KMg2ScO4 (space group #10) by ML-r2SCAN -> r²SCAN energy gap without spin-orbit interaction 4.6 eV
MgPt(CN)4 (space group #132) by ML-r2SCAN -> r²SCAN energy gap without spin-orbit interaction 3.9 eV